{"formula": "CaLa17Y2Al3", "sg": "P6_3/m", "xc": "ML-DFT-r2SCAN", "bulk modulus [GPa]": 28.4}
{"formula": "Li2AlRhTi2O8(010) slab", "sg": "P2_12_12_1", "xc": "an ML model of the study of adsorption in HSE06 (starting from r2SCAN+rVV10's structures)", "adsorption energy of CO by HSE06 [eV]": -1.60}